Estimates for ideal, clean interfaces

{"compound": "body-centered tetragonal indium(110) on top of L21 Co2FeAl(100)", "method": "estimated r²SCAN+rVV10", "work of interfacial separation [J/m^2]": 2.83}
{"compound": "tetragonal Nb21S8(100) on top of tetragonal Mn2Au(001)", "method": "estimated r²SCAN+rVV10", "work of interfacial separation [J/m^2]": 3.09}